Estimates, from a fitted model

For each compound: ML-estimated volume per atom [Å³]; ML-estimated heat of formation [eV/atom]
Tb3NpGaTe7, 29.9 -1.32
Na2U3TeCu5O19, 12.82 -2.03
ThReAl, 20.9 -0.37
Hf3U8, 21.8 -0.08
NaNpSe2O8, 14.24 -1.76
Na2Sr2US4O2, 21.6 -2.28
Gd3U4V4In5O34, 14.12 -2.82
MgUTe4 (No. 74), 29.8 -0.84
K2ThH6O6, 11.54 -1.84
Ba6Np25S27, 24.1 -1.88
PrU8Mo6, 20.7 0.00
CsUF5, 18.91 -3.75
US1.4Se0.6O9, 14.87 -1.92
U2AgP3O12, 14.13 -2.85
K3U3Se2O13, 17.28 -2.55
K2O8ThV2, 16.04 -2.85